Estimates from a network trained on simulations for materials that may not exist (not calculations)

P63/mmc AlTi4N3(0001) on Fd-3m HfMo2(111) was studied in ML-r2SCAN+rVV10 (remark: this method failed a lab check), where its work of separation W_sep equals 5.88 J/m².
Within ML-r2SCAN+rVV10, Fm-3m Rb2Te(110) on F-43m ZnS(110), fit 2 (remark: this method failed a lab check) is found to have a work of separation W_sep of 0.45 J/m².
Within ML-r2SCAN+rVV10, rhombohedral RbLaO₂ (101̄4) on a trirutile MgSb₂O₆ (001) substrate (remark: this method failed a lab check) is found to have a work of separation W_sep of 1.73 J/m².
tetragonal Rb₂CaH₄ (001) on a cubic SrTiO₃ (100) substrate was studied in ML-r2SCAN+rVV10 (remark: this method failed a lab check), where its work of separation W_sep equals 1.37 J/m².
Within ML-r2SCAN+rVV10, orthorhombic PtSi (100) on a c-BN (100) substrate, coincidence cell 2 (remark: this method failed a lab check) is found to have a work of separation W_sep of 2.90 J/m².
cubic YH₂ (111) on a β-Ba₂TiO₄ (001) substrate was studied in ML-r2SCAN+rVV10 (remark: this method failed a lab check), where its work of separation W_sep equals 0.61 J/m².
P4/mmm NbRu(101) on I4/mmm MoSi2(001) was studied in ML-r2SCAN+rVV10 (remark: this method failed a lab check), where its work of separation W_sep equals 4.37 J/m².
Within ML-r2SCAN+rVV10, cubic MnS (100) on a rhombohedral InSe (0001) substrate (remark: this method failed a lab check) is found to have a work of separation W_sep of 0.32 J/m².
P-3m1 SrMg2N2(10-11) on R-3m RbTmS2(0001), fit 2 was studied in ML-r2SCAN+rVV10 (remark: this method failed a lab check), where its work of separation W_sep equals 0.23 J/m².
Within ML-r2SCAN+rVV10, Pnnm NiSb2(010) on P63mc InN(0001)A (remark: this method failed a lab check) is found to have a work of separation W_sep of 1.88 J/m².
Within ML-r2SCAN+rVV10, cubic HfO₂ (111) on a CaFe2O4-type SrIn₂O₄ (001) substrate, coincidence cell 3 (remark: this method failed a lab check) is found to have a work of separation W_sep of 1.71 J/m².
P21/m ZrS3(001) on R3m InGaZnO4(11-20) was studied in ML-r2SCAN+rVV10 (remark: this method failed a lab check), where its work of separation W_sep equals 0.41 J/m².